# Output of a DFT surrogate for materials that may not exist

- MgTe3Zn2 in P63/m, at 300 K: ML-r2SCAN+rVV10 kL (no isotope scattering) 6.0 W/mK